Please note that all values here are machine-learned estimates of the indicated method's results, not actual calculations or measurements. Some random noise has been added.

Density functional theory with ML-HSE06 puts the pair dissociation energy (energy needed to split the neutral pair into isolated neutral defects) for a single Fe interstitial with an interstitial Ag atom as its nearest neighbour in germanium at 0.8 eV.
The entry for a pair of adjacent defects in SiGe, ordered as zinc blende (the real alloy is random) comprising the Pt interstitial and H occupying one Ge site (remark: all defects neutral) records the ML-HSE06 binding energy as 4.07 eV.
ML-HSE06 puts the neutral-pair binding energy (positive when the pair is more stable than its separate neutral parts) for a defect pair in silicon with one vanadium atom in an interstitial position next to Li on a host lattice site at 2.89 eV.
As for the 1NN complex of the Nb_i defect with the Si monovacancy in SiGe, ordered as zinc blende (the real alloy is random), the neutral binding energy (referenced to the two isolated neutral defects, positive if pairing is favoured) with ML-HSE06 comes out at 2.54 eV.
The short answer is that the ML-HSE06 association energy (energy released on pairing, with all species neutral) for interstitial W and the Mg-on-Si substitution on neighbouring sites in SiGe, ordered as zinc blende (the real alloy is random) is about 2.0 eV.
Note that the ML-HSE06 neutral-pair binding energy (positive when the pair is more stable than its separate neutral parts) for the Cu interstitial with a single H atom replacing Ge as its nearest neighbour in Ge (Fd-3m) is about 2.4 eV.
